Estimated by a model fitted to DFT

- P6322 Ni3N(0001) on Fm-3m Co2FeAl(110): ML-estimated r²SCAN+rVV10 separation work 4.4 J/m²
- Co(0001) on top of CoSi$_2$(110): ML-estimated r²SCAN+rVV10 (remark: this method has passed no lab check, and failed one on pairs that react) ideal work of separation (W$_{sep}$) 4.3 J/m²
- PdTe(10-10)/LaScO$_3$(001) stack: ML-estimated r²SCAN+rVV10 (remark: this method failed a lab check: work of separation) separation work 0.8 J/m²
- P6/mmm ScB2(11-20) on Im-3m V(100): ML-estimated r²SCAN+rVV10 separation work 4.5 J/m²
- Cr(110) on top of Mo$_2$N(100): ML-estimated r²SCAN+rVV10 (remark: this method has passed no lab check, and failed one on pairs that react) ideal work of separation (W$_{sep}$) 3.9 J/m²
- ZrN(100)/Li(110) stack: ML-estimated r²SCAN+rVV10 separation work 1.4 J/m²
- Pnma CaTiO3(010) on P63/mmc WS2(0001): ML-estimated r²SCAN+rVV10 separation work 0.5 J/m²
- tetragonal YSi$_2$(001)/Sc$_5$Ge$_3$(10-10) stack: ML-estimated r²SCAN+rVV10 separation work 2.6 J/m²
- Nb$_3$Al$_2$C(100)/BaSiF$_6$(10-10) stack: ML-estimated r²SCAN+rVV10 (remark: this method failed a lab check: work of separation) separation work 0.8 J/m²
- Ag$_2$O$_3$(110)/KN$_3$(112) stack: ML-estimated r²SCAN+rVV10 separation work 0.9 J/m²
- HfS$_2$(0001)/t-ZrO$_2$(101) stack: ML-estimated r²SCAN+rVV10 separation work 0.4 J/m²
- Tc(0001)/SrMnO$_3$(111) stack: ML-estimated r²SCAN+rVV10 (remark: this method failed a lab check: work of separation) separation work 3 J/m²
- Au(110)/NbGa$_3$(101) stack: ML-estimated r²SCAN+rVV10 separation work 2.7 J/m²
- Er(10-11)/ScB$_2$(11-20) stack: ML-estimated r²SCAN+rVV10 separation work 3.4 J/m²
- Fd-3m ZnAl2S4(111) on P63/mmc CaIn2P2(0001): ML-estimated r²SCAN+rVV10 separation work 1.4 J/m²
- Pbam Bi2Al4O9(100) on Fm-3m Rb2Se(110): ML-estimated r²SCAN+rVV10 separation work 0.8 J/m²